- ZnGeSb2 [I-42d]: ML-r²SCAN predicted volume deformation potential of the minimum direct band gap -5.99 eV
- Ag3PaSe2S2 [P42/mcm]: ML-r2SCAN+rVV10 predicted volume deformation potential of the minimum direct band gap 0.29 eV